| crystal | symmetry | system | theory | remark | (0/-) defect level above the top of the valence band [eV] |
|---|---|---|---|---|---|
| InP | F-43m | Y on In's site | ML-r²SCAN with HSE06 band edges | further charges may be stable | 1.90 |
| barium oxide | Fm-3m | Al-on-Ba substitution (AlBa) | ML-DD-RSH-CAM | further charges may be stable | 4.59 |
| Ca5Bi3F | I4/mcm | Mg-on-Bi substitution (MgBi) | ML-r²SCAN+rVV10 with HSE06 band edges | further charges may be stable | 0.12 |
| CaScV4InSe11 | P1 | Li-on-Ca substitution (Li(Ca)) | ML-r²SCAN+rVV10 with HSE06 band edges | further charges may be stable | 0.19 |
| Ga7BN8 | Cm | N-on-B antisite (NB) | ML-r²SCAN with HSE06 band edges | further charges may be stable | 2.05 |
| Li7TaO6 | R3 | Mo on Ta's site | ML-HSE | further charges may be stable | 4.29 |
| Sc3AlO6 | Cmc2_1 | vanadium-on-Sc substitution | ML-r²SCAN with HSE06 band edges | further charges may be stable | 4.26 |
| neptunium pentoxide | P2_1/c | O-on-Np antisite (ONp) | ML-r²SCAN with HSE06 band edges | further charges may be stable | 1.36 |
| AlAs | F-43m | interstitial As | ML-HSE | further charges may be stable | 1.25 |
| YOF | P4/nmm | O on F's site | ML-HSE | further charges may be stable | 1.00 |
| Ga4GeS7 | Pc | S interstitial (S(i)) | ML-r²SCAN with HSE06 band edges | further charges may be stable | 2.09 |
| stannite Cu2BeSnS4 | - | Cr-on-Sn substitution (CrSn) | ML-r²SCAN with HSE06 band edges | further charges may be stable | 0.83 |